Machine-learning estimates (not calculations).

When the (100) surface plane of RhGa3 (P42/mnm, #136) is calculated with ML-DFT (r2SCAN), the surface energy γ is 0.98 J/m2. We ran ML-HSE06+SOC on the GaSb/In0.625Al0.375As0.5Sb0.5 heterojunction, (001) orientation, at the in-plane lattice constant of AlSb (remark: this method failed a lab check) and found that its valence-band edge of the first layer above that of the second layer is 0.43 eV. We ran ML-r²SCAN+rVV10 with HSE06 band edges on the cubic RuAl(110)/SiO2(100) [I-42d] interface (remark: this method failed a lab check) and found that its electron injection barrier is 3.31 eV. We ran ML-DFT (r2SCAN) on the (131) surface plane of ordered SiMo1.5W1.5 (Cmcm, #63) and found that its WF is 4.51 eV. When amorphous Ge17Sb13Se70 is calculated with ML-r²SCAN+D3 (remark: a learned potential made the glass), the ΔEf is -0.15 eV atom⁻¹. When the Ni3Ge–AlAs(001) interface is calculated with ML-DFT (r2SCAN), the interface energy E_int is 1.14 J/m2. When the Zr5Pb3–In2AsP(001) interface is calculated with ML-r²SCAN with HSE06 band edges (remark: this method failed a lab check), the electron injection barrier is -0.11 eV. We ran ML-r²SCAN+rVV10 on monolayer PtTe2 on VS2 and found that its unrelaxed separation energy per unit area is 0.34 J/m2. We ran ML-DFT (r2SCAN) on Zn2Rh5GaB2 (P4/mbm, #127) and found that its modulus of elasticity in shear is 95 GPa. We ran ML-r²SCAN+rVV10 on the (10-1) surface plane of Sr2MgSO6 (C2/m, #12) and found that its surface energy γ is 1.28 J/m2. We ran ML-r²SCAN with hybrid band edges on amorphous PrYO3 on GaN (remark: a learned potential made the glass; this method failed a lab check; 4f levels left out) and found that its conduction-band edge of the insulator above that of the semiconductor is 1.44 eV. We ran ML-DFT (r2SCAN) on a neutral vacancy on the yttrium sublattice (VY) in YSc2 (P63/mmc, #194) (in the yttrium-rich limit) and found that its formation energy is 2.13 eV. We ran ML-HSE06+SOC on the Cd0.8125Zn0.1875Se/ZnTe0.75S0.25 heterojunction, (001) orientation, at the in-plane lattice constant of GaSb (remark: this method failed a lab check) and found that its conduction-band edge of the second layer above that of the first layer is 0.85 eV. When Sr2AcAlO5 (I4/mcm) is calculated with ML-DFT (r2SCAN), the high-frequency dielectric constant ε∞ (r2SCAN) is 3.68. When the (110) surface of CeReB4 (Pbam) is calculated with ML-DFT (r2SCAN), the surface energy γ is 2.48 J/m2. When hexagonal CdSe(0001)A covered by hexagonal NbAu2(10-10) is calculated with ML-r²SCAN+rVV10 (remark: this method failed a lab check), the work per unit area to separate the interface into two free surfaces is 2.17 J/m2. We ran ML-HSE06+SOC on the InSb0.125As0.875/AlAs0.3125P0.0625Sb0.625 heterojunction, (001) orientation, at the in-plane lattice constant of GaSb (remark: this method failed a lab check) and found that its conduction-band edge of the second layer above that of the first layer is 1.10 eV. When Pm-3m HoRh(111) on P63/mmc MoTe2(0001) is calculated with ML-r²SCAN+rVV10 with HSE06 band edges (remark: this method failed a lab check; 4f levels left out), the electron injection barrier is 0.38 eV. When strontium vacancy (V_Sr) diffusion in SrSc2Bi10O19 (C2, #5) (ion charge: 2, path: the easiest) is calculated with ML-HSE06 on a learned potential's paths, the migration energy ΔEm is 2.19 eV. When a film of trigonal La2O3(0001) on hexagonal WS2(0001) is calculated with ML-r²SCAN+rVV10 with HSE06 band edges, the valence-band edge of the film above that of the substrate is -1.03 eV. We ran ML-r²SCAN+rVV10 on CsYSi2Te2O12 (P21/m, #11) and found that its modulus of elasticity in shear is 56 GPa. We ran ML-DFT (r2SCAN) on the (100) surface plane of Mn2Pd7Sn3 (I4/mmm, #139) and found that its surface energy γ is 1.17 J/m2. When Sr2LaMg2In2 (R-3m, #166) is calculated with ML-DFT (r2SCAN), the ħω_p is 2.17 eV. We ran ML-hybrid DFT (HSE06) on Rb4RhGeCl12 (P4/mmm) and found that its estimated band gap Eg is 1.22 eV. We ran ML-DFT (r2SCAN) on Sr3CaB8O16 (P-1, #2) and found that its high-frequency dielectric constant ε∞ (r2SCAN) is 2.65. We ran ML-DFT (r2SCAN) on Sc6P2Se3S (C2/m, #12) and found that its incompressibility is 93 GPa. We ran ML-r²SCAN+rVV10 on bilayer CaHI (remark: this method failed a lab check) and found that its energy per unit area required to separate the layers is 0.229 J/m2. We ran ML-DFT (r2SCAN) on the (010) surface plane of Ni2PdB (Cmcm, #63) and found that its WF is 4.79 eV. We ran ML-DFT (r2SCAN) on the Lu–diamond(001) interface and found that its interface energy E_int is 1.78 J/m2. We ran ML-r²SCAN+D3 on amorphous Ge36Si4Ga47Se13 (remark: a learned potential made the glass) and found that its ΔEf is -0.27 eV atom⁻¹. We ran ML-r²SCAN+rVV10 on the (111) surface plane of NdLaO3 (Ibca, #73) (remark: 4f levels left out) and found that its valence band maximum below the vacuum level is 5.02 eV. When the (110) surface plane of BaGa2O4 (Ama2, #40) is calculated with ML-DFT (r2SCAN), the surface energy γ is 1.13 J/m2.